Formula; Space group; Functional; Hole Fröhlich coupling constant
HfSeS; P-6m2; ML-r2SCAN+rVV10 and r2SCAN; 0.99